ZrC/Si(111) interface, with segregated Al by ML-r²SCAN => interfacial energy γ 0.7 J m-2
Nb₂Se₃/InGaP₂(110) interface by ML-r²SCAN => interfacial energy γ 0.8 J m-2
TaIr/Ge(111) interface by ML-r²SCAN => interfacial energy γ 1.0 J m-2
CoSi₂/3C-SiC(110) interface by ML-r²SCAN => interfacial energy γ 2.3 J m-2
Nb₃Ir/Si(111) interface by ML-r²SCAN => interfacial energy γ 0.2 J m-2
Sc₃RuC₄/GaN(0001) interface by ML-r²SCAN => interfacial energy γ 0.1 J m-2
ScB₁₂/GaP(110) interface by ML-r²SCAN => interfacial energy γ 1.5 J m-2
PdAs2 on c-BN(001) by ML-r²SCAN => interfacial energy γ 5.0 J m-2
Na on O-terminated diamond(110) by ML-r²SCAN => interfacial energy γ 0.2 J m-2
Be on N-terminated diamond(001) by ML-r²SCAN => interfacial energy γ 1.8 J m-2
PtGe on H-terminated diamond(001) by ML-r²SCAN => interfacial energy γ 1.3 J m-2
CoSn2 on InGaAs2(110) by ML-r²SCAN => interfacial energy γ 0.6 J m-2
MgY/N-terminated diamond(111) interface by ML-r²SCAN => interfacial energy γ 3.0 J m-2
Ti₃AlC₂/3C-SiC(100) interface by ML-r²SCAN => interfacial energy γ -0.1 J m-2
PtSi/InGaP₂(001) interface by ML-r²SCAN => interfacial energy γ 0.7 J m-2
Ni4B3 on Si(111), with segregated Ge by ML-r²SCAN => interfacial energy γ 0.6 J m-2